These calculated values have been blurred a little, so none is exact

When a N atom occupying an O site in α-Al2O3 is calculated with approximate HSE06, the depth of the +1/0 level below the CBM is 6.76 eV.
When the nearest-neighbour pair of C substituting for O and one N atom in place of a host O atom in HfO2 (Pca21) is calculated with approximate HSE06, the Fermi-level-dependent binding energy at the conduction band's bottom is -0.62 eV.
When aluminum in place of one silicon atom next to substitutional nitrogen on the oxygen sublattice in hafnon, HfSiO4 is calculated with approximate HSE06 (remark: Al_Si–N_O(+4) has rearranged away from the named sites), the (+4/+3) level measured from the valence band maximum is 1.48 eV.
When Si on Al's site next to a vacancy of La in rhombohedral LaAlO3 (R-3c) is calculated with approximate HSE06, the binding energy (positive if they attract) (Fermi level at the conduction band's bottom) is 0.29 eV.
We ran approximate HSE06 on La on Zr's site next to Y on Hf's site in HfZrO4 (Pc) (an ordered alloy) and found that its 0/-2 level below the conduction band minimum is 4.13 eV.
When the S_As-Te_As pair in zinc-blende GaAs is calculated with approximate HSE06 (remark: the host may rearrange around S_As–Te_As(0)), the complex binding energy for total charge 0 is -0.03 eV.
We ran approximate HSE06 on S at a site normally held by N paired with a vacant N site at nearest-neighbour distance in wurtzite GaN and found that its binding energy (positive if they attract) (between neutral defects) is 1.17 eV.
When the As_Si-N_C pair in 4H-SiC is calculated with approximate HSE06, the binding energy of the neutral pair is 1.53 eV.
When Mg substituting for Sc directly beside Si substituting for Sc in cubic Sc2O3 (Ia-3) is calculated with approximate HSE06, the energy of the +2/+1 transition above the valence band top is 0.37 eV.
We ran approximate HSE06 on one H atom in an interstitial position as a nearest neighbour of Si substituting for La in A-type La2O3 and found that its binding energy (positive if they attract) (Si_La(+1) + H_i(-1) → Si_La–H_i(0)) is 0.52 eV.
We ran approximate HSE06 on Cu at an interstitial site next to one Al atom in place of a host Si atom in α-quartz SiO2 (P3221) and found that its ε(+1/0) referenced to the valence band edge is 2.55 eV.
When the first-neighbour pair formed by B at a site normally held by N and a single Si atom replacing B in h-BN is calculated with approximate HSE06 (remark: B_N–Si_B(-3) may not be converged), the ε(-1/-3) above the valence band maximum is 5.54 eV.